| Crystal | Symmetry | Theory | Remark | Result |
|---|---|---|---|---|
| Si-Hf-Nb-Ga-O glass (cation ratio Si:Hf:Nb:Ga = 49:32:13:6) | - | ML-r2SCAN with HSE06's shift | a learned potential made the glass; this method failed a lab check | predicted optical band gap (Tauc) 4.68 eV |
| tetragonal SrGa4(112)/rhombohedral GeSb2Te4(0001) Schottky contact | - | ML-r2SCAN+rVV10 with HSE06 band edges | this method failed a lab check | barrier height ΦBn -0.15 eV |
| Ba4CaSrSi8B4O28 | Fmm2 | ML-PBE0 | - | ΔEf -3.01 eV/atom |
| hexagonal BeO(10-10) with a tetragonal AuI(001) overlayer | - | ML-r2SCAN+rVV10 with HSE06 band edges | - | valence band offset of AuI with respect to BeO 3.36 eV |
| Sr4HfSn5O16 | Cm | ML-r2SCAN | - | G 61 GPa |
| SiSnAs2P2Ir2 | C2 | ML-G0W0 with spin-orbit coupling | - | predicted bandgap energy 0.71 eV |
| rhombohedral Sb2Te3(0001) with a cubic BaTe(100) overlayer | - | ML-r2SCAN+rVV10 with HSE06 band edges | - | valence band offset of BaTe with respect to Sb2Te3 -0.05 eV |
| Rb4U3O10 | Cmmm | ML-r2SCAN+U+rVV10 | - | B0 97 GPa |
| cubic TiRu(111)/α-SrTa2O6(101) Schottky contact | - | ML-r2SCAN+rVV10 with HSE06 band edges | this method failed a lab check | barrier height ΦBn 0.58 eV |
| WFe2 (116) surface | I41/amd | an ML model of the study of adsorption in HSE06+D4 (starting from r2SCAN+rVV10's structures) | - | O adsorption energy (HSE06+D4) -1.81 eV |
| PtRh3 (001) surface | Cmcm | ML-RPBE | - | N adsorption energy (RPBE) -0.14 eV |
| tetragonal BaTiO3(100)/trigonal Pr2O2S(01-11) stack | - | ML-r2SCAN+rVV10 | this method failed a lab check | ideal work of separation 1.60 J/m2 |